{"compound": "amorphous Sb15Si13Te56Se16", "method": "ML-HSE06 hybrid DFT", "remark": "a learned potential made the glass", "predicted band gap (tail states excluded) [eV]": 1.53}
{"compound": "melt-quenched amorphous germanium-silicon-arsenic-selenium (10 at.% Ge, 15 at.% Si, 11 at.% As and 64 at.% Se)", "method": "ML-HSE06 hybrid DFT", "remark": "a learned potential made the glass", "predicted band gap (tail states excluded) [eV]": 2.50}
{"compound": "melt-quenched amorphous gallium-silicon-arsenic-sulfur-oxygen (8 at.% Ga, 5 at.% Si, 23 at.% As, 20 at.% S and 44 at.% O)", "method": "ML-r2SCAN+D3", "remark": "a learned potential made the glass", "predicted band gap (tail states excluded) [eV]": 2.69}
{"compound": "amorphous As72Ti28 oxide", "method": "ML-r2SCAN meta-GGA", "remark": "a learned potential made the glass", "predicted energy gap including band tails [eV]": 3.06}
{"compound": "melt-quenched amorphous Si20.7Al14.4Ti2.3Sc1.6O42.7N18.3", "method": "ML-r2SCAN meta-GGA", "remark": "a learned potential made the glass", "predicted energy gap including band tails [eV]": 2.39}
{"compound": "amorphous Ga10Se11Sb8Si71", "method": "ML-r2SCAN+D3", "remark": "a learned potential made the glass", "predicted band gap (tail states excluded) [eV]": 1.58}
{"compound": "amorphous silicon lanthanum titanium magnesium oxide (La/(Si+La+Ti+Mg) = 0.36, Ti/(Si+La+Ti+Mg) = 0.08, Mg/(Si+La+Ti+Mg) = 0.07)", "method": "ML-HSE06 hybrid DFT", "remark": "a learned potential made the glass", "predicted energy gap including band tails [eV]": 5.02}
{"compound": "melt-quenched amorphous silicon-antimony-tellurium-sulfur (18 at.% Si, 34 at.% Sb, 13 at.% Te and 35 at.% S)", "method": "ML-HSE06 hybrid DFT", "remark": "a learned potential made the glass", "predicted band gap (tail states excluded) [eV]": 1.87}
{"compound": "amorphous Si73La27 oxide", "method": "ML-HSE06 hybrid DFT", "remark": "a learned potential made the glass", "predicted energy gap including band tails [eV]": 5.82}
{"compound": "melt-quenched amorphous gallium-germanium-sulfur (9 at.% Ga, 19 at.% Ge and 72 at.% S)", "method": "ML-HSE06 hybrid DFT", "remark": "a learned potential made the glass", "predicted band gap (tail states excluded) [eV]": 2.80}
{"compound": "melt-quenched amorphous germanium-arsenic-antimony-tellurium-sulfur (7 at.% Ge, 12 at.% As, 5 at.% Sb, 69 at.% Te and 7 at.% S)", "method": "ML-r2SCAN+D3", "remark": "a learned potential made the glass", "predicted band gap (tail states excluded) [eV]": 0.98}
{"compound": "melt-quenched amorphous Si21.4Ta9.5Sc4.2O48.6N16.2", "method": "ML-HSE06 hybrid DFT", "remark": "a learned potential made the glass", "predicted energy gap including band tails [eV]": 3.76}
{"compound": "melt-quenched amorphous gallium-germanium-silicon-tellurium-sulfur (6 at.% Ga, 31 at.% Ge, 7 at.% Si, 49 at.% Te and 7 at.% S)", "method": "ML-HSE06 hybrid DFT", "remark": "a learned potential made the glass", "predicted band gap (tail states excluded) [eV]": 1.45}
{"compound": "melt-quenched amorphous gallium-silicon-arsenic (47 at.% Ga, 39 at.% Si and 14 at.% As)", "method": "ML-HSE06 hybrid DFT", "remark": "a learned potential made the glass", "predicted band gap (tail states excluded) [eV]": 1.98}
{"compound": "amorphous As79Al21 oxynitride with 35% N", "method": "ML-r2SCAN meta-GGA", "remark": "a learned potential made the glass", "predicted energy gap including band tails [eV]": 2.56}
{"compound": "melt-quenched amorphous aluminum-germanium-tellurium-selenium (19 at.% Al, 6 at.% Ge, 54 at.% Te and 21 at.% Se)", "method": "ML-r2SCAN+D3", "remark": "a learned potential made the glass", "predicted band gap (tail states excluded) [eV]": 1.14}